# Estimates from a network trained on simulations for possibly hypothetical materials

We ran ML-r2SCAN meta-GGA on the (112) FeO₃Pb surface [Pnma] and found that its E_surf is 0.72 J m⁻².